Formula	Symmetry	Case	Functional	Remark	Result
tetragonal Lu1 O4 Sb1	I4_1/a	-	ML-r²SCAN+rVV10, averaged at 300 K	-	avg. m_h* 5.5 m₀
monoclinic Cl4 F2 Rb2 Ti1	C2/m	-	ML-r²SCANh	-	static ε_r 7.4
orthorhombic Ge2 Mo1 P4 Rb4 Te4 V1	F222	(013)-oriented surface	ML-r²SCAN+rVV10	-	E_vac − E_VBM 3.83 eV
melt-quenched amorphous TiGaScOxNy (Ti:Ga:Sc = 56:33:11, O:N = 75:25)	-	-	ML-DFT-HSE06	a learned potential made the glass	predicted bandgap with tail states 3.18 eV
R-3c Ga2O3(10-11) deposited on C2/m MnPS3(001)	-	-	ML-r²SCAN+rVV10	this method failed a lab check	W_sep 0.32 J/m²
rhombohedral Bi1 Gd1 Te3	R-3m	-	ML-r²SCAN+rVV10	-	bulk modulus B_0 27.8 GPa
junction between β-(Al0.375Ga0.625)2O3 and β-Al0.25In0.25Ga1.5O3 grown on β-Al0.75In0.25GaO3(−201)	-	-	an ML model of a dielectric-dependent hybrid+SOC	this method failed a lab check	VBM of β-Al0.75Ga1.25O3 relative to β-Al0.25In0.25Ga1.5O3 -0.23 eV
monolayer α-In2Se3 (octahedral In down) on Mg(0001)	-	-	ML-r²SCAN+rVV10	-	unrelaxed work of separation W_sep 3.43 J/m²
orthorhombic Hf1 In2 O5	Cmcm	Vac_Hf	ML-r²SCAN with HSE06 band edges	further charges may be stable	(0/-1) thermodynamic transition level above the valence band edge 1.79 eV
Y2Si2O7	P21/c	Zr on Y's site	ML-r²SCAN with HSE06 band edges	further charges may be stable	(0/-1) thermodynamic transition level above the valence band edge 6.49 eV
spinel Cd2SiO4	-	(100)-oriented surface	ML-DFT-r2SCAN	-	E_vac − E_VBM 6.42 eV
R-3m NaYS2(0001) deposited on R-3c TeO3(10-11)	-	-	ML-r²SCAN+rVV10	this method failed a lab check	W_sep 1.43 J/m²
tetragonal In3 Mg4 Sn2	P422	neutral Vac_In, In-rich chemical potentials	ML-DFT-r2SCAN	-	ΔE_f 0.34 eV
rhombohedral As1 F6 Li1	R-3	C_As	ML-r²SCAN with HSE06 band edges	further charges may be stable	(0/-1) thermodynamic transition level above the valence band edge 4.15 eV
junction between AlAs and InSb grown on GaSb(001)	-	-	ML-HSE06+SOC	this method failed a lab check	CBM of InSb relative to AlAs 0.03 eV
orthorhombic O5 Ta2	Fdd2	-	ML-DFT-r2SCAN	-	static ε_r 32.1
tetragonal Cu6 O5 Ti1	P4_2/mmc	(101)-oriented surface, from the bulk band edges	ML-DFT-HSE06	-	E_vac − E_VBM 5.69 eV
junction between β-(Al0.625Ga0.375)2O3 and β-(Al0.75In0.25)2O3 grown on β-Al0.75In0.5Ga0.75O3(001)	-	-	an ML model of a dielectric-dependent hybrid+SOC	this method failed a lab check	VBM of β-Al1.25Ga0.75O3 relative to β-Al1.5In0.5O3 0.12 eV
monoclinic Ga2 Ge5 La4	P2/m	(10-1)-oriented surface	ML-DFT-r2SCAN	-	E_vac − E_F 3.46 eV
CoNi2Pt2	I4/mmm	(103) surface	ML-DFT-r2SCAN	-	E_vac − E_F 4.87 eV
orthorhombic La3 S19 Si1 Te1 Y9	Immm	-	ML-r²SCAN+rVV10	-	conduction-band effective mass 0.71 m₀
tetragonal Na3 P1 S4	P-42_1c	neutral Vac_P, P-rich chemical potentials	ML-r²SCAN+rVV10	-	ΔE_f 3.60 eV
hexagonal As5 Ge4 Mn2 Si1	P-6	-	ML-DFT-r2SCAN	-	formation enthalpy -0.08 eV atom⁻¹
cubic Au3 Co1 In1	Pm-3m	(110)-oriented surface	ML-DFT-r2SCAN	-	surface formation energy 0.88 J/m²